Rough figures, taken from calculations and perturbed at random

sapphire (Al2O3), C_O-Cu_i complex
functional: approximate HSE06
remark: a level of C_O–Cu_i may be missing
binding energy of the pair in charge state 0: 1.78 eV

diamond cubic Si (Fd-3m), S on Si's site next to Se on Si's site
functional: approximate HSE06
binding energy (Fermi level at mid-gap): 2.09 eV

α-quartz SiO2 (P3221), Ga on Si's site next to Mg on Si's site
functional: approximate HSE06
binding energy (positive if they attract) (Ga_Si(-1) + Mg_Si(-1) → Ga_Si–Mg_Si(-2)): -0.39 eV

ferroelectric orthorhombic HfO2, nearest-neighbor pair of a Mg_Hf substitution and C replacing an O atom
functional: approximate HSE06
remark: the host may rearrange around C_O(+4)
stabilization energy of the pair in C_O(+4) + Mg_Hf(-2) → C_O–Mg_Hf(+2): 3.23 eV

HfZrO4 (Pc), nearest-neighbour configuration of the Ta-on-Hf substitution and Mg occupying one Hf site, an ordered alloy
functional: approximate HSE06
fixed-charge binding energy for Mg_Hf(-1) + Ta_Hf(+1) → Mg_Hf–Ta_Hf(0): 0.12 eV

cubic In2O3, fluorine interstitial beside substitutional zinc on the indium sublattice
functional: approximate HSE06
remark: Zn_In–F_i(0) can rearrange into a lower defect; the host may rearrange around Zn_In–F_i(0); Zn_In–F_i can rearrange into a lower defect; F_i can rearrange into a lower defect
neutral-state association energy: 0.11 eV

wurtzite GaN, complex of Cd at a Ga site and Fe on the Ga site
functional: approximate HSE06
binding energy (positive if they attract) (between neutral defects): 0.5 eV

monoclinic Ga2O3, nearest-neighbour configuration of Hf substituting for Ga and a single O interstitial
functional: approximate HSE06
defect-pair binding energy for Hf_Ga(+1) + O_i(0) → Hf_Ga–O_i(+1): 0.41 eV

bulk hexagonal BN, N on the B site paired with O at a N site
functional: approximate HSE06
energy released by the reaction N_B(0) + O_N(0) → N_B–O_N(0): 3.85 eV

zinc-blende GaAs, Be_Ga-V_Ga pair
functional: approximate HSE06
remark: Be_Ga–v_Ga can rearrange into a lower defect; v_Ga can rearrange into a lower defect
binding energy (positive if they attract) (Be_Ga(-1) + v_Ga(-1) → Be_Ga–v_Ga(-2)): -0.3 eV

cubic GaSb, vacancy on the Ga site paired with a vacancy on the Sb site
functional: approximate HSE06
remark: v_Sb can rearrange into a lower defect
neutral-state association energy: 2.02 eV

monoclinic ZrO2 (P21/c), C on O's site next to C on O's site
functional: approximate HSE06
remark: a level of C_O–C_O may be missing
stabilization energy of the pair in C_O(-2) + C_O(-2) → C_O–C_O(-4): -0.89 eV